Estimated by a model fitted to DFT

Calculations on a film of tetragonal copper(I) sulfide (100) on tetragonal Si$_{3}$Ge(112) [diamond structure (110)] with ML-predicted r2SCAN+rVV10 yield a W$_{sep}$ of 1.15 J m⁻².